Estimated by a model fitted to DFT

{"formula": "4H-SiC", "sg": "P63mc", "case": "As(Si)-Mg(Si) complex", "xc": "estimated DFT-HSE06", "association energy (positive means attraction) for neutral defects [eV]": 3}
{"formula": "alpha-quartz SiO2", "case": "Ca(Si)-Ga(Si) complex", "xc": "ML-predicted DFT-HSE06", "association energy (positive means attraction) for Ca(Si)^{×} + Ga(Si)′ → (Ca(Si)-Ga(Si))′ [eV]": 1.05}